Machine-learning estimates for real and hypothetical materials (not first-principles results)

Calculations on oxygen incorporated on the arsenic sublattice (OAs) in As₂Te₃ (C2/m, no. 12) with ML-r2SCAN+rVV10 with HSE06 band edges (remark: further charges may be stable) yield a (0/+1) thermodynamic transition level above the valence band edge of 0.26 eV.

With ML-hybrid DFT (HSE06), we obtain for antisite tellurium on the cadmium sublattice (TeCd) in ordered CdTe₀.₅Se₀.₅ (P3m1, no. 156) (remark: further charges may be stable) a (0/+1) thermodynamic transition level above the valence band edge of 0.40 eV.

With ML-hybrid DFT (HSE06), we obtain for O vacancy in BaVSbO6 (P-31c) (remark: further charges may be stable) a (0/+1) thermodynamic transition level above the valence band edge of 2.62 eV.

With ML-r2SCAN with HSE06 band edges, we obtain for Pm on Ag's site in Ag3Cu3P2S8 (P1) (remark: further charges may be stable; 4f levels left out) a (0/+1) thermodynamic transition level above the valence band edge of 1.29 eV.

Calculations on interstitial Sc in Sc3Al3Ga4Se15 (C2) with ML-r2SCAN+rVV10 with HSE06 band edges (remark: further charges may be stable) yield a (0/+1) thermodynamic transition level above the valence band edge of 2.11 eV.

Calculations on Nb on Ti's site in TiGeO3 (P21/m) with ML-hybrid DFT (HSE06) (remark: further charges may be stable) yield a (0/+1) thermodynamic transition level above the valence band edge of 2.22 eV.

Calculations on antisite cadmium on the copper sublattice (CdCu) in Cu₂CdTiSe₄ (I4̄2m, no. 121) with ML-hybrid DFT (HSE06) (remark: further charges may be stable) yield a (0/+1) thermodynamic transition level above the valence band edge of 1.31 eV.

With ML-hybrid DFT (HSE06), we obtain for tellurium incorporated on the antimony sublattice (TeSb) in Ba₂ZnSb₂ (Ibam, no. 72) (remark: further charges may be stable) a (0/+1) thermodynamic transition level above the valence band edge of 0.73 eV.